The ML-estimated band gap shown by PdBr (palladium bromide) is 1.04 eV.